# Neural-network predictions for materials that may not exist (not first-principles results)

With ML-r²SCAN with HSE06 band edges, we obtain for N on O's site in SiB4O8 (space group C2) (in the growth that favours it most) (remark: further charges may be stable) a defect formation enthalpy with the Fermi energy at midgap of 1.17 eV.
Calculations on substitutional W on the C site (W(C)) in C8H14MgN4O8 (space group No. 123) with an ML model of the study of a defect (r²SCAN, against HSE06's band edges) (remark: further charges may be stable) yield a mid-gap defect formation energy in the most favourable chemical-potential limit of 4.68 eV.
Calculations on a H interstitial (H(i)) in BaTe3Zr (space group No. 62) with an ML model of the study of a defect (r²SCAN, against HSE06's band edges) (remark: further charges may be stable) yield a mid-gap defect formation energy in the most favourable chemical-potential limit of 1.41 eV.
With ML-r²SCAN+rVV10 with HSE06 band edges, we obtain for substitutional Fe on the Pt site (Fe(Pt)) in Pt2S6Sn (space group No. 12) (growth conditions giving the lowest defect formation energy) (remark: further charges may be stable) a defect formation enthalpy with the Fermi energy at midgap of 0.82 eV.
Calculations on substitutional As on the Al site (As(Al)) in Al14Mg3O24 (space group No. 8) (growth conditions giving the lowest defect formation energy) with ML-r²SCAN with HSE06 band edges (remark: further charges may be stable) yield a defect formation enthalpy with the Fermi energy at midgap of 2.12 eV.
Calculations on Li on Mg's site in BaMgF4 (space group Cmc21) (in the growth that favours it most) with ML-r²SCAN with HSE06 band edges (remark: further charges may be stable) yield a defect formation enthalpy with the Fermi energy at midgap of -1.52 eV.
With ML-r²SCAN+rVV10 with HSE06 band edges, we obtain for a H interstitial (H(i)) in La6O12Te (space group No. 148) (growth conditions giving the lowest defect formation energy) (remark: further charges may be stable) a defect formation enthalpy with the Fermi energy at midgap of 0.49 eV.
With ML-r²SCAN with HSE06 band edges, we obtain for substitutional F on the S site (F(S)) in AgBHg2S4 (space group No. 31) (growth conditions giving the lowest defect formation energy) (remark: further charges may be stable) a defect formation enthalpy with the Fermi energy at midgap of 0.51 eV.